compound  symmetry  system  method  remark  result
AcRh<sub>3</sub>O<sub>6</sub>  Pnma, no. 62  (110)-oriented surface  ML-DFT (r2SCAN)  -  surface energy 1.6 J/m2
amorphous Hf39Al28Zr23Si10 oxide  -  -  ML-DFT (r2SCAN)  a learned potential made the glass  static dielectric constant 15